Estimated by a model fitted to DFT

P4/mmm FePt(100) on Cmce LaOS(201)
functional: ML-estimated r²SCAN+rVV10
remark: this method failed a lab check: work of separation
work of separation: 1.73 J/m^2

P4/mmm BaNb7O9(001) on I4/mmm BaO2(001)
functional: ML-estimated r²SCAN+rVV10
remark: this method failed a lab check: work of separation
work of separation: 0.94 J/m^2

FeCo(110) [Pm-3m] on SrPd₅(11-21) [P6/mmm]
functional: ML-estimated r²SCAN+rVV10
work of separation: 3.05 J/m^2

Mo(110) on top of MnP-type NiSi(111)
functional: ML-estimated r²SCAN+rVV10
remark: this method has passed no lab check, and failed one on pairs that react
work of separation: 4.26 J/m^2

P63/mmc Hf3Al3C5(0001) on Cmc21 Si2N2O(010)
functional: ML-estimated r²SCAN+rVV10
remark: this method failed a lab check: work of separation
work of separation: 2.72 J/m^2

Pm-3n V3Sn(111) on Fm-3m Ca(111)
functional: ML-estimated r²SCAN+rVV10
work of separation: 2.19 J/m^2

P6/mmm VB2(10-11) on Cmcm ZrTe5(010)
functional: ML-estimated r²SCAN+rVV10
work of separation: 0.67 J/m^2

Re(0001) on top of ZrO₂(210) (polar orthorhombic hafnia type)
functional: ML-estimated r²SCAN+rVV10
remark: this method failed a lab check: a work of adhesion's change between two substrates
work of separation: 1.78 J/m^2